Approximate values: calculated results with some random noise added.

Using approximate r2SCAN meta-GGA, we find that the band offset shift (In0.25Ga0.75As − GaAs) for Al substituting for Ga or In at the In0.25Ga0.75As/GaAs(001) interface (0.78·10¹⁴ at./cm²) is 0.0 eV.
For the Al_Sc–N_O center in cubic scandium oxide (Ia-3, cubic), approximate HSE06 hybrid DFT gives the metastable transition level ε(+/0) measured from the VBM as about 1.65 eV.
Based on approximate r2SCAN+rVV10, the interface separation energy for Pb(001)/LaAlO3(11−20) (remark: this method failed a lab check: a work of adhesion's change between two substrates) is estimated at 0.60 J m⁻².
According to approximate r2SCAN meta-GGA, the lowest calculated energy vs. the NN pair (charge -1, separation 4.02 Å) for the F_O–Sr_Hf center in hafnium oxide (Pca21, orthorhombic) equals about 0.41 eV.
The lowest calculated energy vs. the NN pair (charge +1, separation 4.6 Å) obtained with approximate r2SCAN meta-GGA for the Sb_Si–Sn_Ge center in zinc-blende Si0.5Ge0.5 (F-43m, cubic, ordered alloy structure) is -0.1 eV.
For P for Ge in the film (site 3, with 1 Ti and 3 Ge as neighbours) at a contact of amorphous Ti0.50(Si,Ge)0.50 on Si0.5Ge0.5, sample 11, approximate r2SCAN (VASP, unrelaxed, k points: 4) gives the n-SBH change as -0.13 eV.
For a system consisting of the junction between the Al0.5Ga0.5As layer and the underlying (001)-oriented GaAs, the approximate HSE06 hybrid DFT conduction band offset (Al0.5Ga0.5As relative to GaAs) is about 0.42 eV.
System: the Ge_Si–O_i center in 4H-silicon carbide (P63mc, hexagonal); functional: approximate HSE06 hybrid DFT; binding energy E_b for neutral pair from neutral constituents (positive = bound): -0.3 eV.
Going by approximate r2SCAN meta-GGA, the E_rel (Ga site, GaAs interior, main interface site = 0) for Ge substituting for Al or Ga at the Al0.5Ga0.5As/GaAs(001) interface (1.56·10¹⁴ at./cm²) should be 0.00 eV.
Estimated 3D migration energy barrier E_m for Fe_i diffusion in zinc-blende gallium antimonide (q = +1, unpaired electrons: 3) (remark: The search reached its limit of time before it had tried every likely hop, so a lower path is likelier than usual; The lowest form's or the saddle's largest moves, in the smaller cell and then in HSE06, add up to over 0.8 Å, so HSE06's value is less sure) (approximate r2SCAN meta-GGA): about 0.97 eV.
Approximate r2SCAN (VASP, unrelaxed) predicts the energy of segregation from the bulk for Sb for Si in plane 4 (site 6, with 4 Si as neighbours) at a contact of amorphous Ti0.50Si0.50 on Si, wide sample 6 to be -0.66 eV.
The approximate HSE06 hybrid DFT result for the metastable transition level ε(2+/+) measured down from the CBM of the Mg_Zn–N_O center in B4 zinc oxide is 2.04 eV.
In approximate HSE06 hybrid DFT, the transition level ε(−/2−) measured down from the CBM associated with the C_Al–Si_Al center in α-alumina (remark: C_Al–Si_Al(-2) has rearranged away from the named sites; the host may rearrange around C_Al–Si_Al(-2)) is 3.0 eV.
Checked the approximate r2SCAN meta-GGA binding energy E_b for (P_C–V_C)^{3+} formed from P_C^{+} + V_C^{2+} (positive = bound) for the P_C–V_C center in 4H-silicon carbide and got -0.31 eV.
For the N_Se–V_Zn center in zinc-blende ZnSe (F-43m, cubic) (remark: N_Se–v_Zn can rearrange into a lower defect), the metastable transition level ε(−/2−) measured down from the CBM expected from approximate HSE06 hybrid DFT is about 1.93 eV.
The approximate r2SCAN meta-GGA value of the E_seg (relative to bulk Si0.75Ge0.25) for the Si0.75Ge0.25/Si(110) heterostructure with an interfacial Ge or Si atom replaced by N (1.19·10¹⁴ at./cm²) (remark: another sort of site lies lower; the alloy is an ordered stand-in) is about -0.02 eV.
